Estimates, from a fitted model

# ML-estimated band gap energy [electron-volts]; ML-estimated melting point [kelvin]; ML-estimated characteristic Debye temperature [kelvin]
La$_{0.25}$Pr$_{0.75}$MnPO: 0.8 1702 290
PrCd$_{4}$B$_{3}$O$_{10}$ (#8): 3.7 1496 360
Al$_{0.9}$Ga$_{0.1}$P (#186): 2.6 2049 510
Cr$_{3}$Ag$_{2}$SnS$_{8}$: 1.0 1331 260
AgCdPS3: 2.6 1004 210
Tb5Se7: 1.6 1989 230
KTl3S2: 1.5 797 120
Ge$_{0.94}$Sn$_{0.06}$S: 1.5 835 260
Tb0.1Bi1.9Pt2O7: 1.3 1468 340
Na$_{0.485}$Ag$_{0.015}$GePb$_{1.75}$S$_{4}$: 2.0 1012 200
LiCd$_{4}$P$_{3}$: 1.0 1103 270
Sr$_{0.9}$Ba$_{0.1}$O: 5.3 2444 400
PrRuClO (#129): 1.3 1513 260
NdWClO$_{3}$ (#129): 1.4 1645 300
Li$_{6}$HfSi$_{2}$O$_{9}$: 7.0 1595 590
Rb$_{2}$Hg$_{3}$I$_{8}$: 2.5 544 91
Cu$_{0.446}$Tl$_{0.446}$Ga$_{5.503}$Se$_{7.605}$: 1.8 1171 230
Li$_{2}$SiH$_{10}$O$_{8}$: 7.0 594 470
PdSe$_{1.88}$Te$_{0.12}$: 0.67 940 210
Cd$_{0.08}$Ga$_{0.95}$Sb$_{0.92}$Te$_{0.05}$: 0.73 927 250
Ba$_{0.6}$Zn$_{0.4}$OP$_{0.06}$ (#186): 3.5 1674 310
RbAsSiSe$_{4}$: 2.0 792 160
Eu3Au2Ge2Se8: 1.8 1156 170
KNdSiS4: 3.5 1329 240
GdPr(SbO$_{4}$)$_{2}$: 3.8 1946 400
BaAl$_{2}$S$_{4}$: 5.0 1621 290
Y$_{0.1}$Al$_{0.9}$N (#186): 5.1 2296 800
NaYbTe$_{2}$O$_{6}$: 3.2 1261 290
Ba$_{0.02}$Eu$_{0.98}$Te: 2.1 1904 190
SrZnS$_{2}$: 3.3 1518 310
Lu(GaS$_{2}$)$_{3}$: 2.9 1396 280
GaSbFe$_{4}$S$_{9}$: 0.66 1183 310